# Predictions of a model fitted to DFT for possibly hypothetical materials (not simulated directly)

With ML-HSE06 hybrid DFT, we obtain for N on O's site in CaBi2O4 (C2/c) (remark: further charges may be stable) a charge-state transition level (+/0) referenced to the VBM of 1.16 eV.
With ML-HSE06 hybrid DFT, we obtain for CsKSnSe2O (No. 12) an estimated E_gap of 3.08 eV.